Formula & Symmetry & Method & Interband part of Im ε(ω) at a photon energy of 0.75 eV \\
\hline
Pb2Mg3Li & Pn-3m, no. 224 & ML-r2SCAN & 19.8 \\
Sc5Pd2H6 & I4/mmm & ML-r2SCAN & 31.7 \\
Ti6NBi & R-3m, no. 166 & ML-r2SCAN & 37.6 \\
Zn3AgPd2Y2La & Amm2, no. 38 & ML-r2SCAN & 57 \\
Sn4Ni18CrHf5 & C2, no. 5 & ML-r2SCAN & 58 \\
Zr2Ga2Bi & Cmmm & ML-r2SCAN & 38.3 \\
GeIr2RuB & P4/mmm, no. 123 & ML-r2SCAN & 13.1 \\
Ca2Sb2Mo2Pd5 & P3m1, no. 156 & ML-r2SCAN & 32.0 \\
Au2Pd3Ti3 & P4/mmm, no. 123 & ML-r2SCAN & 43.1 \\
Ag3RhIn2 & F-43m & ML-r2SCAN & 39.0 \\
Ni4V5As4 & Cm, no. 8 & ML-r2SCAN & 44.7 \\
Fe2Zn6Hf6DySi6 & P1, no. 1 & ML-r2SCAN & 35.3 \\
LuHf2Si & Cmcm, no. 63 & ML-r2SCAN & 34.0 \\
InRu2Mg2 & Cmmm, no. 65 & ML-r2SCAN & 20.8 \\
Ir5Ag4V4 & R3, no. 146 & ML-r2SCAN & 62 \\
Ga2Rh4Pd3 & Amm2, no. 38 & ML-r2SCAN & 83 \\
Nb3IrPt2 & P4/mmm & ML-r2SCAN & 35.1 \\
MgCa2SbO6 & Fm-3m, no. 225 & ML-r2SCAN & 4.12 \\
Pd9Cr3Ta4 & P-6m2, no. 187 & ML-r2SCAN & 46.7 \\
B6Au5Co & Immm, no. 71 & ML-r2SCAN & 30.8 \\
Mg2CuAsN & P21/m & ML-r2SCAN & 15.8 \\
IrCoCrW & Pmmm, no. 47 & ML-r2SCAN & 49.4 \\
PdFeSi6 & C2/m, no. 12 & ML-r2SCAN & 17.9 \\
Pd4Y3Si13 & Pm-3n, no. 223 & ML-r2SCAN & 40.2 \\
Pd2Co2Fe2La4C3 & C2, no. 5 & ML-r2SCAN & 35.3 \\
PtSc6P2S3 & C2/m, no. 12 & ML-r2SCAN & 34.6 \\
Zr12LiC2N6O3 & R3m, no. 160 & ML-r2SCAN & 52 \\
Ca2Cu3SbSn4 & P-4m2 & ML-r2SCAN & 32.1 \\
GaRh2Sc & Fm-3m, no. 225 & ML-r2SCAN & 44.8 \\
O2SiBi & R-3m & ML-r2SCAN & 3.08 \\
TiAg2 & R-3m & ML-r2SCAN & 48.3 \\
Sn3Zr5Ge & P63/mcm, no. 193 & ML-r2SCAN & 28.2 \\